Surrogate-model predictions for known or invented materials (not simulated directly).

HgMgTe$_{4}$Zn$_{2}$ (space group I$\bar{4}$2m), mercury antisite on the zinc site, at the defect's most favorable μ limit / ML-r2SCAN+rVV10 with HSE06 band edges (remark: further charges may be stable) / defect formation energy E^f for a mid-gap Fermi level: 0.0 eV